This document contains no calculations or measurements, only machine-learned estimates of what each named method would give. Some random noise has been added.

In ML-predicted r2SCAN, the bulk-to-interface segregation energy associated with a single Zr interstitial located at the Si(001)/BaGe boundary (remark: an idealized interface) is about -0.7 eV.
Method: ML-predicted HSE06; property: pair binding energy (neutral charge states, negative if unbound); structure: the Bi_O substitutional defect adjacent to the N_O substitutional defect in MgO (Fm-3m); value: 0.6 eV.
[ML-predicted r2SCAN] The impurity-modified work of separation for the Cu(111)/cuprite-type Cu2O(111) boundary decorated with 0.56 ML of Ti (remark: not checked against measurements) is about 1.93 J/m2.
Evaluating the binding energy (drop in energy from two distant neutral defects to one neutral pair) for the first-neighbour pair formed by Si at a site normally held by Zn and Au occupying one Ga site in crystalline InGaZnO4, with Ga and Zn ordered in rows with ML-predicted HSE06 gives 2.9 eV.
The predicted bulk-to-interface segregation energy for one Al atom in an interstitial position at the interface that Si(001) forms with amorphous SiO1.22N0.52 (remark: an idealized interface; a learned potential made the glass), using ML-predicted r2SCAN, is about -1.5 eV.
The bulk-to-interface segregation energy obtained with ML-predicted r2SCAN for RhSi (FeSi type) on Si(001) with Al at a site normally held by Si at the interface (remark: an idealized interface) is about -1.5 eV.
The ML-predicted HSE06 prediction for the pairing energy (isolated neutral defects minus neutral pair, positive if bound) of Li on the Ge sublattice paired with a single W atom replacing Ge at nearest-neighbour distance in SiGe, ordered as zinc blende (the real alloy is random) is 0.94 eV.
Evaluating the segregation energy (final minus initial energy as the dopant leaves the semiconductor interior for the best interface site) for one Se atom in place of a host Ge atom sitting between the Ni2Ge film and the Ge(110) surface (remark: an idealized interface) with ML-predicted r2SCAN gives -1.90 eV.
